These calculated values have been blurred a little, so none is exact

| formula | space group | case | method | remark | result |
|---|---|---|---|---|---|
| baddeleyite (ZrO2) | - | pair made of Ti at the Zr position and La at the Zr position | approximate HSE | - | transition level above valence band (0/-1) 0.86 eV |
| α-Al2O3 | No. 167 | pair made of an O vacancy defect and C at the O position | approximate HSE | C_O–v_O(+4) may not be converged | transition level above valence band (+4/+2) 2.68 eV |
| low quartz (SiO2) | - | pair made of an interstitial H atom and Mg at the Si position | approximate HSE | the host may rearrange around Mg_Si–H_i(+1) | transition level above valence band (+1/0) 1.5 eV |
| wurtzite GaN | - | pair made of a N vacancy defect and Al at the Ga position | approximate HSE | - | transition level above valence band (+1/0) 3.05 eV |
| HfZrO4 | Pc | N on O's site next to Ta on Hf's site, an ordered alloy | approximate HSE | - | transition level above valence band (-1/-2) 5.34 eV |
| zinc-blende CdTe | F-43m | Ag on Cd's site next to As on Te's site | approximate HSE | the host may rearrange around Ag_Cd–As_Te(0) | transition level above valence band (+2/0) -0.29 eV |
| 4H-SiC | - | pair made of Mg at the Si position and Cl at the C position | approximate HSE | at or just beyond a band edge in HSE06 | transition level above valence band (+2/+1) -0.18 eV |
| wurtzite AlN | P63mc | B on Al's site next to Ga on Al's site | approximate HSE | - | transition level above valence band (+1/0) 0.4 eV |